A fitted model's guesses for materials that may not exist (not first-principles results)

[ML-r2SCAN] GaP3O9 in Cc: heat of formation = -2.29 eV/atom